Machine-learning estimates for known or invented materials (not first-principles results):

compound; space group; functional; vibrational free energy (200 K) [meV/atom]
Ta2Te; P4/nmm, tetragonal; ML-r²SCAN+rVV10; -7.3
thallium monoiodide; C2/m, monoclinic; ML-r²SCAN+rVV10; -46.0